A (110)-oriented surface of Cs2Mg6BiSb5 in P-1 (from the bulk band edges) was studied in ML-r2SCAN meta-GGA, where its IP equals 3.63 eV.
Within ML-r2SCAN meta-GGA, a (401)-oriented surface of S2Nb2O7 in C2/m (from the bulk band edges) is found to have an IP of 5.35 eV.
Within ML-r2SCAN meta-GGA, a (101)-oriented surface of Ca2MgSi2O7 in P-421m (from the bulk band edges) is found to have an IP of 6.68 eV.
The (100) surface of MoVO4·H2O in P-1 (from the bulk band edges) was studied in ML-HSE06 hybrid DFT, where its IP equals 5.92 eV.
Within ML-r²SCAN+rVV10, the (100) surface of Ca2GeSe4 in Pnma (from the bulk band edges) is found to have an IP of 6.48 eV.
Within ML-HSE06 hybrid DFT, the (010) surface of Si2NiSO8 in Cmc21 (from the bulk band edges) is found to have an IP of 9.57 eV.
A (100)-oriented surface of SrZrY2O7 in P21/c (from the bulk band edges) was studied in ML-r2SCAN meta-GGA, where its IP equals 4.56 eV.
A (010)-oriented surface of Dy2SnS5 in Pbam (from the bulk band edges) was studied in ML-r2SCAN meta-GGA (remark: 4f levels left out), where its IP equals 5.81 eV.